compound	space group	case	method	remark	result
AuIF6	No. 4	-	ML-r²SCAN+rVV10	-	electron effective mass 3 m₀
Sc4AlIn4Sb4N5	No. 2	neutral vacant Sb site, Sb-rich conditions	ML-DFT (r2SCAN)	-	energy of formation 0.8 eV
KSrLaV2O8	R3m	-	ML-DFT (r2SCAN)	-	mh 4 m₀
Cu(001) bonded to Li3PO4(010) (lithiophosphate type)	-	-	ML-r²SCAN+rVV10	this method failed a lab check	interface separation energy 0.6 J m-2